Estimated by a model fitted to DFT

Compound & Symmetry & System & Method & Result \\
\hline
hexagonal BN & - & B-site Zn paired with B-site Mg & ML-estimated hybrid DFT (HSE06) & binding energy (Fermi energy at the valence band edge, energy cost of separating the pair) 0.87 eV \\
α-quartz silicon(IV) oxide & P3$_{2}$21, No. 154 & ($\mathrm{Hf_{Si}}$ + $\mathrm{B_{Si}}$) complex & estimated hybrid DFT (HSE06) & binding energy (($\mathrm{B_{Si}}$–$\mathrm{Hf_{Si}}$)$^{+1}$ from $\mathrm{B_{Si}}^{+1}$ + $\mathrm{Hf_{Si}}^{0}$, energy cost of separating the pair) 0.59 eV \\
HfO2 & Pca21 & Y on Hf's site next to interstitial Cu & ML-hybrid DFT (HSE06) & binding energy (($\mathrm{Y_{Hf}}$–$\mathrm{Cu_{i}}$)$^{-4}$ from $\mathrm{Y_{Hf}}^{-1}$ + $\mathrm{Cu_{i}}^{-3}$, energy cost of separating the pair) 0 eV \\
zinc blende GeSi & - & ($\mathrm{Be_{i}}$ + $\mathrm{C_{Si}}$) complex, ordered mixed crystal & surrogate hybrid DFT (HSE06) & binding energy (($\mathrm{C_{Si}}$–$\mathrm{Be_{i}}$)$^{0}$ from $\mathrm{C_{Si}}^{0}$ + $\mathrm{Be_{i}}^{0}$, energy cost of separating the pair) 0.67 eV \\
rutile tin(IV) oxide & P4$_{2}$/mnm, No. 136 & ($\mathrm{Si_{Sn}}$ + $\mathrm{Al_{Sn}}$) complex & ML-estimated hybrid DFT (HSE06) & binding energy (neutral pair from neutral constituents, energy cost of separating the pair) 0.51 eV \\
tetragonal strontium titanium trioxide & - & ($\mathrm{F_{O}}$ + $\mathrm{Ca_{Sr}}$) complex & ML-predicted hybrid DFT (HSE06) & binding energy (Fermi energy at mid-gap, energy cost of separating the pair) -0.15 eV \\
diamond cubic Si & Fd-3m & Hf on Si's site next to a vacancy of Si & ML-predicted hybrid DFT (HSE06) & binding energy (($\mathrm{Hf_{Si}}$–$\mathrm{Vac_{Si}}$)$^{-2}$ from $\mathrm{Hf_{Si}}^{0}$ + $\mathrm{Vac_{Si}}^{-2}$, energy cost of separating the pair) 1.88 eV \\
InGaZnO$_{4}$ (indium gallium zinc oxide) & P2/m, No. 10 & ($\mathrm{Y_{Ga}}$ + $\mathrm{Be_{Ga}}$) complex, ordered mixed crystal & ML-hybrid DFT (HSE06) & binding energy (($\mathrm{Be_{Ga}}$–$\mathrm{Y_{Ga}}$)$^{-1}$ from $\mathrm{Be_{Ga}}^{-1}$ + $\mathrm{Y_{Ga}}^{0}$, energy cost of separating the pair) 0.24 eV \\
zinc blende aluminium arsenide & - & ($\mathrm{K_{i}}$ + $\mathrm{Be_{Al}}$) complex & surrogate hybrid DFT (HSE06) & binding energy (Fermi energy at mid-gap, energy cost of separating the pair) 0.54 eV \\
cubic BAs & F-43m & Cu on B's site next to S on As's site & surrogate hybrid DFT (HSE06) & binding energy (neutral pair from neutral constituents, energy cost of separating the pair) 2.8 eV \\
bixbyite diindium trioxide & Ia$\bar{3}$, No. 206 & ($\mathrm{Vac_{In}}$ + $\mathrm{Vac_{In}}$) complex & ML-estimated hybrid DFT (HSE06) & binding energy (($\mathrm{Vac_{In}}$–$\mathrm{Vac_{In}}$)$^{+2}$ from $\mathrm{Vac_{In}}^{+1}$ + $\mathrm{Vac_{In}}^{+1}$, energy cost of separating the pair) 1.19 eV \\
θ-aluminum(III) oxide & - & ($\mathrm{S_{O}}$ + $\mathrm{Ga_{O}}$) complex & estimated hybrid DFT (HSE06) & binding energy (($\mathrm{Ga_{O}}$–$\mathrm{S_{O}}$)$^{0}$ from $\mathrm{Ga_{O}}^{0}$ + $\mathrm{S_{O}}^{0}$, energy cost of separating the pair) 0.8 eV \\